Neural-network predictions for real and hypothetical materials

formula, space group, case, method, result
MgMo₂Si₂, Pm-3m, (210) surface plane, ML-DFT (r2SCAN), hydrogen adsorption energy calculated with the r²SCAN functional -0.81 eV
Nb₂PdPt₃, Pmm2, (021) surface plane, ML-RPBE, RPBE ΔE_ads(*S) -2.22 eV
TaCu₄Hf, I4/mmm, (116) surface plane, ML-RPBE, RPBE ΔE_ads(*H) -0.66 eV
Mn₆GaC, R-3, (01-12) surface plane, ML-RPBE, RPBE ΔE_ads(*O) -0.93 eV
Er₂Ir₃Sn₅, Cmc2₁, (021) surface plane, ML-RPBE, RPBE ΔE_ads(*H) -0.42 eV
PtCuSb₂, P-3m1, (10-10) surface plane, an ML model of the study of adsorption in HSE06 (starting from r2SCAN's structures), HSE06-calculated oxygen adsorption energy ΔE_O 1.79 eV
SrHf₆CuTe₈As, Pnma, (201) surface plane, ML-RPBE, RPBE ΔE_ads(*H) -0.61 eV
CuRh2Se4, Fd-3m, (100) surface, ML-RPBE, RPBE ΔE_ads(*H) -0.15 eV